According to ML-r2SCAN with HSE06 band edges, an IrSn2 contact to silicon(100), with Ge segregation (remark: this method failed a lab check) has an n-type SBH of 0.66 eV.
At the ML-r²SCAN level, a (301)-oriented surface of B8 Hf1 (space group I4/mmm, tetragonal) shows a work function of 4.40 eV.
At the ML-r²SCAN level, a neutral Pt vacancy in Pt4Al3Zn (space group Im-3m) (Pt-rich) shows a formation energy of 0.77 eV.
According to ML-r²SCAN, a dilute Ir solute in omega-Hf has an E_sol relative to the pure solute element of -0.50 eV.